Please note that all values here are machine-learned estimates of the indicated method's results, not actual calculations or measurements. Some random noise has been added.

Based on ML-predicted r2SCAN+rVV10, the work of adhesion (energy per area to part the interface into relaxed surfaces, leaving the impurity where the energy is lower) for HfSi (210) (FeB structure) covered first with a sheet density of 1.3e15 S atoms per cm² and then with Sn (100) (remark: this method has passed no lab check, and failed one on pairs that react) is estimated at about 1.07 J/m².
The binding energy (positive = bound) for neutral defects obtained with ML-predicted HSE06 for zirconium on the silicon site paired with interstitial platinum in zinc blende SiGe (F-43m, ordered alloy) is about 1.6 eV.
This section concerns Cr (110) on N-terminated TaN (0001) (tungsten carbide structure) with an amount of S equivalent to 0.21 ML between them (remark: not checked against measurements), whose interfacial work of separation (both surfaces relaxed, impurity retained by the one that binds it more strongly) in ML-predicted r2SCAN is 1.8 J/m².
[ML-predicted r2SCAN+rVV10] The relaxed separation work (lower of the values for leaving the impurity on the film or on the substrate) for CuAu (101) deposited over 12.5 atoms/nm² of C on SnO2 (101) (rutile structure) (remark: this method failed a lab check: a work of adhesion's change between two substrates) is 0.6 J/m².
With the ML-predicted r2SCAN functional, the work of separation for the interface between Sr (111) and Ta2C (01-11) (anti-CdI2 structure) containing a sheet density of 5.0e14 O atoms per cm² (remark: not checked against measurements) works out to 1.3 J/m².
